formula & symmetry & method & electron effective mass m* [m₀] \\
\hline
Ba₂O₅S & C2/m, No. 12 & ML-r2SCAN+U & 0.6 \\
nickel indium aluminum oxide (Ni₂InAlO₅) & P3̄m1, No. 164 & ML-r2SCAN+U & 0.3 \\